Output of a DFT surrogate for materials that may not exist (not simulated directly)

| compound | functional | remark | index of refraction at 633 nm |
|---|---|---|---|
| SnO₂-In₂O₃-MgO glass (molar ratio 66.7:25.8:7.5) | ML-r²SCAN with HSE06's shift | a learned potential made the glass; this method failed a lab check | 2.084 |
| amorphous La88N12 oxide | ML-r²SCAN with HSE06's shift | a learned potential made the glass; this method failed a lab check | 2.094 |
| amorphous N48H26Si26 at 1.795 g/cm³ | ML-r²SCAN with HSE06's shift | a learned potential made the glass; this method failed a lab check | 1.737 |
| amorphous Mo87La13 oxynitride with 8% N | ML-r²SCAN with HSE06's shift | a learned potential made the glass; this method failed a lab check | 2.014 |
| Ta₂O₅-Ga₂O₃-SiO₂ glass (molar ratio 67:16.5:16.5) | ML-r²SCAN with HSE06's shift | a learned potential made the glass; this method failed a lab check | 1.986 |
| non-crystalline Ni₆₅B₃₅ (2.305 g/cm3) | ML-r²SCAN with HSE06's shift | a learned potential made the glass; this method failed a lab check | 2.499 |
| HfO₂-doped P₂O₅ glass (18.2 mol% HfO₂) | ML-r²SCAN with HSE06's shift | a learned potential made the glass; this method failed a lab check | 1.581 |
| TiO₂-Al₂O₃-Bi₂O₃ glass (molar ratio 59.2:28.2:12.7) | ML-r²SCAN with HSE06's shift | a learned potential made the glass; this method failed a lab check | 2.162 |
| Li₂O-Nb₂O₅-SiO₂ glass (molar ratio 40.3:27.7:31.9) | ML-r²SCAN with HSE06's shift | a learned potential made the glass; this method failed a lab check | 1.867 |
| amorphous Si33B36H31 at 2.081 g/cm³ | ML-r²SCAN with HSE06's shift | a learned potential made the glass; this method failed a lab check | 3.34 |
| Al₀.₄₈Zr₀.₃₅La₀.₁₇O₀.₅₉N₀.₇₂ glass | ML-r²SCAN with HSE06's shift | a learned potential made the glass; this method failed a lab check | 2.296 |
| Si₀.₇₃Al₀.₁₅Ca₀.₁₂O₀.₈₇N₀.₆₃ glass | ML-r²SCAN with HSE06's shift | a learned potential made the glass; this method failed a lab check | 1.760 |
| SiO₂-GeO₂-SnO₂ glass (21 mol% GeO₂ and 5 mol% SnO₂, balance SiO₂) | ML-r²SCAN with HSE06's shift | a learned potential made the glass; this method failed a lab check | 1.518 |
| TiO₂-HfO₂ glass (34 mol% HfO₂, balance TiO₂) | ML-r²SCAN with HSE06's shift | a learned potential made the glass; this method failed a lab check | 2.309 |
| amorphous Si47La37Ta16 oxide | ML-r²SCAN with HSE06's shift | a learned potential made the glass; this method failed a lab check | 1.820 |
| HfO₂-Ta₂O₅-SiO₂-Al₂O₃ glass (molar ratio 78.2:7.3:10.1:4.5) | ML-r²SCAN with HSE06's shift | a learned potential made the glass; this method failed a lab check | 2.023 |
| amorphous Al75Hf25 oxide | ML-r²SCAN with HSE06's shift | a learned potential made the glass; this method failed a lab check | 1.803 |
| amorphous Si62Ta14Fe13Y11 oxide | ML-r²SCAN with HSE06's shift | a learned potential made the glass; this method failed a lab check | 1.675 |
| amorphous Si75Zr25 oxynitride with 39% N | ML-r²SCAN with HSE06's shift | a learned potential made the glass; this method failed a lab check | 1.905 |
| Zr₀.₉₁Ba₀.₀₉O₀.₇₈N₀.₇₅ glass | ML-r²SCAN with HSE06's shift | a learned potential made the glass; this method failed a lab check | 2.542 |
| Zr₆₁H₂₇Si₁₂ glass (1.892 g/cm3) | ML-r²SCAN with HSE06's shift | a learned potential made the glass; this method failed a lab check | 2.430 |
| amorphous Hf75Ba25 oxide | ML-r²SCAN with HSE06's shift | a learned potential made the glass; this method failed a lab check | 1.978 |
| Si₀.₄Hf₀.₃₇Al₀.₂₃O₁.₀₈N₀.₅₃ glass | ML-r²SCAN with HSE06's shift | a learned potential made the glass; this method failed a lab check | 1.973 |
| amorphous Hf55W28Co17 oxynitride with 38% N | ML-r²SCAN with HSE06's shift | a learned potential made the glass; this method failed a lab check | 2.362 |